Estimates for ideal, clean interfaces

surrogate r²SCAN+rVV10 predicts that orthorhombic NiB(110)/tetragonal YB4(100) has an ideal work of separation (W_sep) of 3.31 J/m^2.